crystal	symmetry	system	theory	remark	result
AlF₃(011̄2) covered by ScB₂(0001)	-	-	ML-r2SCAN+rVV10	this method failed a lab check	work of separation 1.0 J/m²
a-ZrO₂ with a crystalline Ru₃Ti metal gate	-	-	ML-r2SCAN meta-GGA	a learned potential made the glass; this method failed a lab check	effective work function 4.2 eV
Sr(111) on MoSi-ended Mo3Si(001) (A15 structure)	-	-	ML-r2SCAN+rVV10	this method failed a lab check	work of separation 2.0 J/m²
a-HfO₂ with a MgCo metal gate	-	-	ML-r2SCAN meta-GGA	a learned potential made the glass	unrelaxed work of separation 1.9 J/m²
Ta3C2Sb2	R-3m	-	ML-r2SCAN meta-GGA	-	estimated band gap 0.0 eV
Nb₃Ga contact to 4H-SiC(0001̄)	-	-	ML-r2SCAN with HSE06 band edges	this method failed a lab check	electron barrier 1.5 eV
In0.5Al0.0625Ga0.4375As/In0.25Ga0.75As on GaAs(001)	-	-	ML-HSE06 + SOC	this method failed a lab check	electron barrier from the first layer into the second 0.1 eV
MgZnGa4Sn2As8	P212121	-	ML-r2SCANh	without LO-TO splitting	highest zone-center phonon frequency 310 cm⁻¹
film of GaAs(111)B on Ag₂O₃(110)	-	-	ML-r2SCAN+rVV10 with HSE06 band edges	-	valence offset (film less substrate) 1.2 eV
Cu₃SSe₃Ta	R3m, #160	-	ML-r2SCAN+rVV10	without LO-TO splitting	highest zone-center phonon frequency 400 cm⁻¹
bcc columbium	-	dilute Cd impurity	ML-r2SCAN meta-GGA	-	heat of solution from its element 0.5 eV
Al₄O₁₁Y₄(1 0 0) surface	P1, #1	-	ML-r2SCAN meta-GGA	-	ionization potential 3.7 eV